Estimated by a model fitted to DFT

At the ML-predicted r²SCAN+rVV10 level, Pm-3m VRh3(100) on Fm-3m LuS(100) shows a work of separation per unit area of 3.08 J/m2.
According to ML-predicted r²SCAN+rVV10, rhombohedral BiI3(01-12) with a tetragonal FeNi(001) overlayer (remark: this method failed a lab check: work of separation) has a work of separation per unit area of 1.46 J/m2.
At the ML-predicted r²SCAN+rVV10 level, orthorhombic NiSi(111) with a tetragonal TaO2(100) overlayer shows a work of separation per unit area of 1.57 J/m2.
According to ML-predicted r²SCAN+rVV10, orthorhombic Zn2SnO4(010) [spinel (110)] with a hexagonal NbN(10-12) overlayer (remark: this method failed a lab check: work of separation) has a work of separation per unit area of 4.24 J/m2.
At the ML-predicted r²SCAN+rVV10 level, rhombohedral RhF3(01-12) with a monoclinic InTaO4(010) overlayer shows a work of separation per unit area of 1.62 J/m2.
According to ML-predicted r²SCAN+rVV10, Pnnm PtGe2(110) on Pm-3m RbCaF3(100) (remark: this method failed a lab check: work of separation) has a work of separation per unit area of 0.44 J/m2.
At the ML-predicted r²SCAN+rVV10 level, P6/mmm ZrB2(0001) on C2/m Zn2V2O7(110) (remark: this method failed a lab check: work of separation) shows a work of separation per unit area of 3.57 J/m2.
At the ML-predicted r²SCAN+rVV10 level, Fm-3m Ag(110) on I4/mmm La2BiO2(101) shows a work of separation per unit area of 1.22 J/m2.
According to ML-predicted r²SCAN+rVV10, R-3m B(10-11) on P3121 AlAsO4(0001) has a work of separation per unit area of 2.96 J/m2.
According to ML-predicted r²SCAN+rVV10, orthorhombic SrCaGe(001) with a monoclinic CuAl(10-1) overlayer (remark: this method failed a lab check: work of separation) has a work of separation per unit area of 1.74 J/m2.
At the ML-predicted r²SCAN+rVV10 level, orthorhombic Ca3SiO(001) with a cubic Cu3VS4(110) overlayer shows a work of separation per unit area of 1.63 J/m2.
At the ML-predicted r²SCAN+rVV10 level, Fm-3m YB12(100) on Fm-3m Cs2SnCl6(100) (remark: this method failed a lab check: work of separation) shows a work of separation per unit area of 0.28 J/m2.
According to ML-predicted r²SCAN+rVV10, Cmcm ZrGe2(021) on Fm-3m NbC(100) has a work of separation per unit area of 1.46 J/m2.
According to ML-predicted r²SCAN+rVV10, cubic PrCd(100) with a cubic VTc(100) overlayer has a work of separation per unit area of 3.51 J/m2.
At the ML-predicted r²SCAN+rVV10 level, Cmcm Gd3NbO7(100) on Pnma Ca2Si(011) shows a work of separation per unit area of 1.95 J/m2.
At the ML-predicted r²SCAN+rVV10 level, tetragonal Mo2B(101) with a hexagonal Pm(0001) overlayer shows a work of separation per unit area of 3.44 J/m2.
According to ML-predicted r²SCAN+rVV10, orthorhombic BaCu4S3(010) with a tetragonal MnPt(001) overlayer (remark: this method failed a lab check: work of separation) has a work of separation per unit area of 1.47 J/m2.
According to ML-predicted r²SCAN+rVV10, tetragonal CuAlTe2(001) with a cubic GaAs(100) overlayer has a work of separation per unit area of 1.55 J/m2.
According to ML-predicted r²SCAN+rVV10, R-3c Al2O3(0001) on P-3m1 BaMg2Sb2(0001) has a work of separation per unit area of 2.1 J/m2.
At the ML-predicted r²SCAN+rVV10 level, cubic HoTl(111) with a cubic Fe(100) overlayer shows a work of separation per unit area of 2.83 J/m2.
According to ML-predicted r²SCAN+rVV10, Pm-3m Ti3AlC(111) on P-3m1 CaMg2As2(0001) (remark: this method failed a lab check: work of separation) has a work of separation per unit area of 1.51 J/m2.
According to ML-predicted r²SCAN+rVV10, the α-silicon nitride-structured Si3N4(0001)–Cr(110) interface (remark: this method failed its lab check) has an interface separation energy of 3.16 J/m2.
According to ML-predicted r²SCAN+rVV10, orthorhombic BiInO3(010) with an orthorhombic SrSnO3(001) overlayer has a work of separation per unit area of 2.55 J/m2.
According to ML-predicted r²SCAN+rVV10, monoclinic Ba3P14(010) with a rhombohedral RbLuSe2(10-11) overlayer has a work of separation per unit area of 0.39 J/m2.
At the ML-predicted r²SCAN+rVV10 level, rhombohedral RhF3(01-12) with an orthorhombic PdF4(010) overlayer shows a work of separation per unit area of 1.51 J/m2.
According to ML-predicted r²SCAN+rVV10, orthorhombic V6Si5(110) with a tetragonal TiAl(101) overlayer has a work of separation per unit area of 3.76 J/m2.
At the ML-predicted r²SCAN+rVV10 level, orthorhombic CaCl2(010) with a cubic InP(100) overlayer shows a work of separation per unit area of 0.4 J/m2.
At the ML-predicted r²SCAN+rVV10 level, Pm-3m SmRh(110) on P63/mmc Cr2AlC(0001) shows a work of separation per unit area of 3.76 J/m2.
At the ML-predicted r²SCAN+rVV10 level, orthorhombic FeAs2(001) with a hexagonal Pt2B(0001) overlayer (remark: this method failed a lab check: work of separation) shows a work of separation per unit area of 2.99 J/m2.
According to ML-predicted r²SCAN+rVV10, tetragonal Cu2CdGeTe4(001) with a cubic YNiBi(110) overlayer has a work of separation per unit area of 1.33 J/m2.
At the ML-predicted r²SCAN+rVV10 level, cubic Bi2Ru2O7(111) with a cubic ScPt(111) overlayer shows a work of separation per unit area of 3.55 J/m2.
At the ML-predicted r²SCAN+rVV10 level, orthorhombic BaPd(010) with a hexagonal Ti2AlN(10-10) overlayer shows a work of separation per unit area of 1.17 J/m2.